compound	symmetry	functional	ħω_p [eV]
Sr6Mg2Ga12SnPd5Pt9	R3m	ML-r2SCAN meta-GGA	3.9